## Rh(001) deposited on ZrC(110)
ML-r²SCAN+rVV10 results
metal–substrate distance: 1.64 angstrom

## Ta(110) deposited on MgO(110)
ML-r²SCAN+rVV10 results
metal–substrate distance: 2.24 angstrom

## Sn(100) deposited on CaCO₃(101̄4)
ML-r²SCAN+rVV10 results
metal–substrate distance: 2.79 angstrom

## Ag(111) on LiYF4(112) (scheelite structure)
ML-r²SCAN+rVV10 results
metal–substrate distance: 2.38 angstrom